According to ML-r²SCAN+rVV10, LiMoO₆V (P2₁/m, No. 11) has an electron effective mass m* of 5 mₑ.
According to ML-r2SCAN, Cu₂MgS₄Si (P3₂21, No. 154) has an electron effective mass m* of 0.3 mₑ.
According to ML-r²SCAN+rVV10, FeH2Cl5 (I-42d) has an electron effective mass m* of 29 mₑ.
At the ML-r²SCAN+rVV10 level, AlBaLaSe₅Sr (Fmmm, No. 69) shows an electron effective mass m* of 0.5 mₑ.